Machine-learning estimates, not calculations

zinc-blende ZnSe, Nb–Cu complex (Nb_Zn–Cu_i) by ML-estimated HSE06 (remark: shallow levels aren't counted) => (+/0) donor level above the valence band 1.82 eV
zinc-blende gallium antimonide, Cl–Te complex (Cl_Sb–Te_Sb) by ML-predicted HSE06 => complex binding energy (Fermi level at the valence band maximum, energy released on pairing) -0.29 eV
β-silicon nitride, Be–Y complex (Be_Si–Y_Si) by estimated HSE06 => complex binding energy (Fermi level at the conduction band minimum, energy released on pairing) -1 eV
diamond-cubic carbon, O_i diffusion, q = -2 by ML-estimated r2SCAN => migration barrier 2.39 eV
θ-alumina, Y–Cl complex (Y_Al–Cl_i) by ML-estimated HSE06 => complex binding energy (neutral pair from neutral constituents, energy released on pairing) 0.52 eV
wurtzite AlN (P63mc), Si on Al's site next to interstitial Cr by ML-HSE06 => complex binding energy ((Si_Al-Cr_i)^{••••} from Si_Al^{•} + Cr_i^{•••}, energy released on pairing) -1.67 eV
zircon-type ZrSiO4, Nb–K complex (Nb_Si–K_i) by estimated HSE06 => complex binding energy ((Nb_Si-K_i)^{×} from Nb_Si′ + K_i^{•}, energy released on pairing) 0.91 eV
A-type lanthanum oxide, C–Ga complex (C_O–Ga_O) by ML-predicted HSE06 (remark: shallow levels aren't counted) => (3+/+) transition level below the conduction band 2.43 eV
monoclinic hafnium oxide, Ti replacing Hf complexed with a vanadium interstitial defect by ML-estimated HSE06 => complex binding energy ((Ti_Hf-vanadium_i)′′ from Ti_Hf′ + vanadium_i′, energy released on pairing) 0.46 eV
GeO2 (P42/mnm), I migration by the vacancy mechanism, rutile, on O's site, paired with a vacancy of O, charge +3 by surrogate HSE06 => migration barrier 2.86 eV
bixbyite yttrium oxide, Hf_i diffusion, q = +4 by surrogate HSE06 => migration barrier 1.97 eV
Cu2O (Pn-3m), Y on Cu's site next to interstitial C by surrogate HSE06 => complex binding energy ((Y_Cu-C_i)^{••} from Y_Cu^{••} + C_i^{×}, energy released on pairing) 0.64 eV